compound & symmetry & case & functional & remark & result \\
\hline
AgPt$_3$Sr$_4$ & Pmm2 & - & ML-r2SCAN meta-GGA & - & predicted band-gap energy 0.0 eV \\
HKO$_6$PTa & Pbca & - & ML-r2SCAN meta-GGA & - & m$_e$* 2.1 m0 \\
PdRh6Sn3Mg & P-6m2 & Mg and Sn on each other's sites, charge: 0 & ML-r2SCAN meta-GGA & - & ΔE for site exchange of a nearby atom pair 0.5 eV \\
B$_2$BaLaPd$_8$ & P6/mmm & - & ML-r2SCAN meta-GGA & - & predicted band-gap energy 0.0 eV \\
ordered Cs$_{0.75}$K$_{0.25}$S & Pmm2 & - & ML-r2SCAN+rVV10 & - & m$_e$* 0.7 m0 \\
MgPdSn$_2$ & P2$_1$/m & - & ML-r2SCAN meta-GGA & - & predicted band-gap energy 0.0 eV \\
PtSi3As2 & P1 & Se on As's site & ML-DD-RSH-CAM & further charges may be stable & (1+/0) CTL above the VBM 0.7 eV \\
P21/m HfS3(001) on R-3m Ba2NF(10-14) & - & - & ML-r2SCAN+rVV10 with HSE06 band edges & - & valence band offset E$_v$(film) − E$_v$(substrate) -1.0 eV \\
Au$_3$BeMg & Pm$\bar{3}$m & - & ML-r2SCAN+rVV10 & - & compression modulus 131 GPa \\
C$_7$H$_7$CuINO & P2$_1$2$_1$2$_1$ & - & ML-r2SCAN+rVV10 & - & m$_e$* 5 m0 \\
Ca$_6$MnNp$_2$O$_{13}$ & C2/c & - & ML-r2SCAN+U+rVV10 & - & compression modulus 112 GPa \\
Mn5Zn2Cu & I4/mmm & - & ML-r2SCAN meta-GGA & - & predicted band-gap energy 0.0 eV \\
Bi$_2$C$_2$OTi$_4$ & P$\bar{3}$m1 & (0001) face & ML-r2SCAN meta-GGA & - & surface energy σ 0.1 J/m^2 \\
Ga$_{0.125}$Al$_{0.875}$Sb/AlSb$_{0.6875}$As$_{0.3125}$ grown on InP(001) & - & - & ML-HSE06 + SOC & this method failed a lab check & conduction band offset E$_c$(second layer) − E$_c$(first layer) 0.0 eV \\
PbSc2Se4 & Pnma & - & ML-r2SCAN and r2SCAN+rVV10 & - & ε$_s$ 47 \\
ordered Cu$_2$Te$_{0.5}$Se$_{2.5}$ & I4/m & (001) face & ML-RPBE & - & RPBE adsorption energy of O 1.8 eV \\